1. Cu5Sb8Rh7 (Cm): ML-r2SCAN ħω_p (intraband, unscreened) 3.06 eV